Neural-network predictions for possibly hypothetical materials.

| Formula | Space group | Functional | RMS Fermi velocity [×10⁵ m/s] |
|---|---|---|---|
| Ni3PdP2 | P-3m1 | ML-r2SCAN | 4.2 |
| SmBr2Ge2 | P-6m2 | ML-r2SCAN | 6.6 |
| Sc2MnNiGe2 | Ibam | ML-r2SCAN | 2.1 |
| ScAgInGe | Pmmm | ML-r2SCAN | 8 |
| Ni4Ag16PtRh3 | P21/c | ML-r2SCAN | 4.3 |
| CaY2Zn6 | P6/mmm | ML-r2SCAN | 5.4 |
| La8CoCu2 | C2/m | ML-r2SCAN | 2.6 |
| Sr3RuI3 | P21/m | ML-r2SCAN+rVV10 | 2.4 |